A fitted model's guesses for real and hypothetical materials (not first-principles results)

## Pd3Zn in #123
ML-r2SCAN results
remark: probably metallic, and in good metals electrons carry most of the heat
minimum lattice thermal conductivity: 0.827 W/m·K